Estimates for ideal, clean interfaces

With surrogate r2SCAN+rVV10, we obtain for hexagonal ScTe(101̄0)/cubic LaH₂(111) a work of separation of 0.92 J/m².
With surrogate r2SCAN+rVV10, we obtain for L12 ScRh₃(111)/orthorhombic SrCaSi(001) (remark: this method failed a lab check: work of separation) a work of separation of 2.47 J/m².
Calculations on I41/amd ZrSiO4(100) on F-43m LuNiSb(110) with surrogate r2SCAN+rVV10 yield a work of separation of 1.8 J/m².
Calculations on cubic LuRh₂(110)/α-Pt₂Si(101) with surrogate r2SCAN+rVV10 yield a work of separation of 3.73 J/m².